Machine-learning estimates

β-Al1.25In0.5Ga0.25O3/β-AlInxGa1−xO3 (x = 0.25) on β-Al1.5Ga0.5O3(001) by an ML model of a dielectric-dependent hybrid + SOC (remark: this method failed a lab check) -> conduction band offset of β-AlIn0.25Ga0.75O3 with respect to β-Al1.25In0.5Ga0.25O3 0.2 eV
non-crystalline As51Ge27Te22 by ML-r2SCAN+D3 (remark: a learned potential made the glass) -> formation energy 0.1 eV/atom
non-crystalline La2O3–Nb2O5–MgO (42.2 mol% La2O3, 41.3 mol% Nb2O5, 16.5 mol% MgO) by ML-r2SCAN+rVV10 (remark: a learned potential made the glass) -> formation energy -3.3 eV/atom
InxGa1−xAs (x = 0.125)/In0.1875Ga0.8125As0.75P0.25 on In0.25Al0.75As(001) by ML-HSE06 + SOC (remark: this method failed a lab check) -> valence band offset of In0.125Ga0.875As with respect to In0.1875Ga0.8125As0.75P0.25 0.1 eV
rhombohedral rubidium zirconium phosphate (#167) by ML-r2SCAN+U and HSE06 -> electronic dielectric constant 2.7
Na(110)/Y2Si2O7(110) by ML-r2SCAN+rVV10 (remark: this method failed a lab check) -> ideal work of separation 0.5 J/m^2
Ba8Nb4Te8Rh3Au2 (I4/mmm) by ML-r2SCAN+rVV10 -> incompressibility 51 GPa
non-crystalline Si0.75Li0.25O0.26N0.91 by ML-r2SCAN+rVV10 (remark: a learned potential made the glass) -> gravimetric density 2.8 g/cm³
TcSi23O48 (P1) by ML-DFT-r2SCAN -> predicted band-gap energy 1.5 eV
monoclinic Ca2ZnSi9N12O3 (#9) by ML-DFT-r2SCAN -> me* 0.5 m_0
triclinic Sr3Al2CdH2Se8O24 (#2) by ML-r2SCAN and HSE06 -> static relative permittivity 8
Pu2Nb2InFe2Co4 (P21/c) by ML-DFT-r2SCAN -> incompressibility 121 GPa
Ba2CaSn3As4P2 (Ibam), La on Ca's site, in the growth that favours it most by ML-r2SCAN+rVV10 with HSE06 band edges (remark: further charges may be stable) -> formation energy for EF in the middle of the band gap 0.4 eV
monoclinic Ag2SiS3(001)/cubic Cu2O(110) by ML-r2SCAN+rVV10 with HSE06 band edges -> valence band offset of Ag2SiS3 with respect to Cu2O -1.0 eV
BaGd2Al2O7 (P42/mnm) by ML-r2SCAN and HSE06 -> static relative permittivity 18
Y3Ag4SnS8 (R-3m) by ML-r2SCAN, quasi-harmonic to first order -> r²SCAN orientation-averaged coefficient of linear thermal expansion at 300 K 19 ×10⁻⁶ K⁻¹